Calculated results with some random noise added

Crystal; Space group; Case; Theory; Remark; Result
4H-SiC; P63mc; N on C's site next to Si on C's site; approximate HSE06 hybrid DFT; at or just beyond a band edge in HSE06; double donor level (2+/+) above Ev 0.77 eV
low quartz (silica); -; boron–fluorine complex (B_Si–F_i); approximate HSE06 hybrid DFT; "B_Si–F_i(0) can rearrange into a lower defect; B_Si–F_i can rearrange into a lower defect"; acceptor level (0/−) above Ev 4.1 eV
2H-aluminum nitride; -; hafnium–zinc complex (Hf_Al–Zn_Al); approximate HSE06 hybrid DFT; -; acceptor level (0/−) above Ev 6.08 eV
m-hafnia; -; barium–magnesium complex (Ba_Hf–Mg_Hf); approximate HSE06 hybrid DFT; "the host may rearrange around Ba_Hf–Mg_Hf(0); the host may rearrange around Ba_Hf–Mg_Hf(-2)"; transition level (0/2−) above Ev 1.35 eV